Surrogate-model predictions for known or invented materials.

Calculations on RuSb/ZnO (000-1) with ML-r2SCAN with HSE06 band edges (remark: this method failed a lab check) yield a barrier height ΦBn of 0.75 eV.
With ML-r2SCAN with HSE06 band edges, we obtain for NbNi3/ZnTe (110) (remark: this method failed a lab check) a barrier height ΦBn of 0.99 eV.
Calculations on HfMo2/CdSe (000-1) with ML-r2SCAN with HSE06 band edges (remark: this method failed a lab check) yield a barrier height ΦBn of 0.11 eV.
With ML-r2SCAN with HSE06 band edges, we obtain for VAu2/AlAs (110) (remark: this method failed a lab check) a barrier height ΦBn of 1.03 eV.
Calculations on ScRh on β-Ga2O3(100) with ML-r2SCAN with HSE06 band edges (remark: this method failed a lab check) yield a barrier height ΦBn of 0.06 eV.
Calculations on Ni2In3/H-terminated diamond (111) with ML-r2SCAN with HSE06 band edges (remark: this method failed a lab check) yield a barrier height ΦBn of 4.80 eV.
Calculations on PdCoO2/AlGaN2 (10-10) with ML-r2SCAN with HSE06 band edges (remark: this method failed a lab check) yield a barrier height ΦBn of 2.36 eV.
Calculations on Ti3SiC2/SiGe (100) with ML-r2SCAN with HSE06 band edges (remark: this method failed a lab check) yield a barrier height ΦBn of 0.60 eV.